## interface between MoNi$_3$ and GaP (110)
ML-r2SCAN with HSE06 band edges results
remark: this method failed a lab check
φ$_{Bn}$: 1.24 eV

## ErGa3 on c-BN(110)
ML-r2SCAN with HSE06 band edges results
remark: this method failed a lab check; 4f levels left out
φ$_{Bn}$: 2.41 eV